All results below come from a machine-learned surrogate that estimates what the named method would give; none is a calculation or measurement. Some random noise has been added.

The value we adopt for the surrogate DFT-HSE06 E$_b$ (energy cost of separating the pair) for neutral pair from neutral constituents of interstitial Fe next to interstitial Pt in α-quartz SiO2 (P3221) is about 1.9 eV.
As for the Se-H pair (Se_S–H_S) in cubic ZnS, the binding energy (positive if they attract) (between neutral defects) with surrogate DFT-HSE06 comes out at 0.5 eV.
For a Si monovacancy neighboring a substitutional Zn impurity at the Si site (V_Si–Zn_Si) in alpha-quartz silica (P3221, trigonal), the binding energy of the complex (positive if bound) for neutral pair from neutral constituents at the surrogate DFT-HSE06 level of theory is about 2.7 eV.
The predicted pair binding energy (neutral pair from neutral constituents, isolated defects minus complex) for a defect pair of selenium substituting for phosphorus and interstitial chlorine in zinc-blende indium phosphide, using surrogate DFT-HSE06, is 1.5 eV.
According to surrogate DFT-HSE06, the complex binding energy for neutral defects (positive = bound) for the silicon-zinc pair ($\mathrm{Si_{O}}$–$\mathrm{Zn_{Sc}}$) in cubic Sc$_{2}$O$_{3}$ equals about 1.8 eV.
For the chlorine-sodium pair (Cl_i–Na_i) in 2H-WSe2 (P63/mmc), we find the surrogate DFT-HSE06 E_bind (positive if bound) for neutral defects to be about 1.5 eV.
Here the pair binding energy for a pair of adjacent defects in 1L MoTe2 comprising one Sb atom in place of a host Mo atom and Sb occupying one Mo site (remark: all defects neutral) is given by surrogate DFT-HSE06 as 0.8 eV.
For Sc at the Al position complexed with a Mo interstitial defect in 2H-AlN, the binding energy (neutral pair from neutral constituents, positive if bound) expected from surrogate DFT-HSE06 is 1.25 eV.
At the surrogate DFT-HSE06 level, the pair binding energy (> 0 is attractive) for neutral defects for a Zr interstitial adjacent to a substitutional As impurity at the Ga site (Zr_{i}–As_{Ga}) in GaSb (gallium(III) antimonide) is about 1.5 eV.
In the case of a vanadium interstitial defect complexed with a Fe interstitial defect in alpha-GaN, the E<sub>bind</sub> (neutral defects, energy released on pairing) from surrogate DFT-HSE06 is about 2.23 eV.
The entry for a nearest-neighbor V(In)–Pdᵢ pair in bixbyite diindium trioxide (Ia3̄, cubic) records the surrogate DFT-HSE06 E_bind (neutral defects, > 0 is attractive) as 7.7 eV.
The table lists the surrogate DFT-HSE06 pair binding energy (neutral charge states, negative if unbound) for Pd occupying one Mo site and Bi occupying one S site on neighbouring sites in 1L MoS2 as about 1.66 eV.
Modelling the Ca–F complex (CaGe–FO) in rutile GeO2 with surrogate DFT-HSE06, one finds that the complex binding energy (isolated defects minus complex) for neutral pair from neutral constituents is 4.1 eV.
In surrogate DFT-HSE06, the E_b (isolated defects minus complex) for neutral defects associated with the (Au_i–Ag_i) defect complex in β-Si3N4 (P63/m, #176) is 2.6 eV.
The neutral binding energy (referenced to the two isolated neutral defects, positive if pairing is favoured) for the 1NN complex of N on the Se sublattice with an adsorbed Cu atom in 1L WSe2, according to surrogate DFT-HSE06, is 2.1 eV.
